Learned estimates of DFT results for materials that may not exist (not calculations)

NaCdAs [P4/nmm], (001) surface by ML-RPBE → oxygen adsorption energy calculated with the RPBE functional 1.45 eV
RhAlO3 [R-3c], (10-14) surface by ML-RPBE → hydrogen adsorption energy calculated with the RPBE functional -1.12 eV
Ca3Mg2Ga4 [C2/m], (10-1) surface by ML-r²SCAN → adsorption energy E_ads of O at the r2SCAN level -2.13 eV
MgTi₄Ta₂N₃ [R-3m, #166], (01-15)-oriented surface by an ML model of the study of adsorption in HSE06 (starting from r²SCAN's structures) → adsorption energy E_ads of H at the HSE06 level -1.45 eV